Task: estimate the ML-r2SCAN+U result for MgCo2VO6 (P1).
Answer: hole mass 5.4 m_e

Q: What does ML-r2SCAN+rVV10 give for bilayer SbTe2 (remark: this method failed a lab check)?
A: The work of separation is 0.362 J/m².